At the ML-r2SCAN with HSE06 band edges level, ZnO (000-1) contacted by PtCoO2 (remark: this method failed a lab check) shows a Φ_Bn of 1.9 eV.
At the ML-r2SCAN with HSE06 band edges level, Si (001) contacted by CaAl2, with segregated Li (remark: this method failed a lab check) shows a Φ_Bn of 0.3 eV.
At the ML-r2SCAN with HSE06 band edges level, AlGaN2 (0001) contacted by SrGe (remark: this method failed a lab check) shows a Φ_Bn of 0.8 eV.
According to ML-r2SCAN with HSE06 band edges, AlGaN2 (0001) contacted by Ti2Cu3 (remark: this method failed a lab check) has a Φ_Bn of 1.2 eV.
At the ML-r2SCAN with HSE06 band edges level, diamond (110) contacted by HfAl3 (remark: this method failed a lab check) shows a Φ_Bn of 4.4 eV.
According to ML-r2SCAN with HSE06 band edges, Ge (001) contacted by CuS (remark: this method failed a lab check) has a Φ_Bn of 0.5 eV.
At the ML-r2SCAN with HSE06 band edges level, α-Ga2O3 (0001) contacted by Ni3B (remark: this method failed a lab check) shows a Φ_Bn of 0.8 eV.
At the ML-r2SCAN with HSE06 band edges level, α-Ga2O3 (0001) contacted by Cr3Ga (remark: this method failed a lab check) shows a Φ_Bn of 1.0 eV.
According to ML-r2SCAN with HSE06 band edges, diamond (001) contacted by Mo3Si (remark: this method failed a lab check) has a Φ_Bn of 4.2 eV.
According to ML-r2SCAN with HSE06 band edges, c-BN (110) contacted by Ni2Ga3 (remark: this method failed a lab check) has a Φ_Bn of 2.6 eV.
At the ML-r2SCAN with HSE06 band edges level, AlGaSb2 (001) contacted by Ni2Ga3 (remark: this method failed a lab check) shows a Φ_Bn of 0.5 eV.
According to ML-r2SCAN with HSE06 band edges, InAs (110) contacted by MgB2 (remark: this method failed a lab check) has a Φ_Bn of -0.5 eV.
At the ML-r2SCAN with HSE06 band edges level, ErSb on Si(110) (remark: this method failed a lab check; 4f levels left out) shows a Φ_Bn of 0.6 eV.
According to ML-r2SCAN with HSE06 band edges, β-Ga2O3 (100) contacted by C49-TiSi2 (remark: this method failed a lab check) has a Φ_Bn of 0.2 eV.
At the ML-r2SCAN with HSE06 band edges level, InGaAs2 (001) contacted by LaRh2 (remark: this method failed a lab check) shows a Φ_Bn of -0.3 eV.
According to ML-r2SCAN with HSE06 band edges, Ge (001) contacted by V (remark: this method failed a lab check) has a Φ_Bn of 0.6 eV.
At the ML-r2SCAN with HSE06 band edges level, Mg3La on CdZnTe2(001) (remark: this method failed a lab check) shows a Φ_Bn of 0.2 eV.
At the ML-r2SCAN with HSE06 band edges level, AlGaN2 (10-10) contacted by ScAu (remark: this method failed a lab check) shows a Φ_Bn of 1.5 eV.
At the ML-r2SCAN with HSE06 band edges level, RhAs on CdZnTe2(001) (remark: this method failed a lab check) shows a Φ_Bn of 0.8 eV.
At the ML-r2SCAN with HSE06 band edges level, GaP (110) contacted by Ti5Ge3 (remark: this method failed a lab check) shows a Φ_Bn of 1.1 eV.
At the ML-r2SCAN with HSE06 band edges level, c-BN (001) contacted by MgCu2 (remark: this method failed a lab check) shows a Φ_Bn of 3.4 eV.
According to ML-r2SCAN with HSE06 band edges, VN on ZnO(10-10) (remark: this method failed a lab check) has a Φ_Bn of -0.1 eV.
At the ML-r2SCAN with HSE06 band edges level, N-terminated diamond (001) contacted by Nb3Ga2 (remark: this method failed a lab check) shows a Φ_Bn of 3.4 eV.
According to ML-r2SCAN with HSE06 band edges, Pt2Ge on AlGaSb2(001) (remark: this method failed a lab check) has a Φ_Bn of 0.5 eV.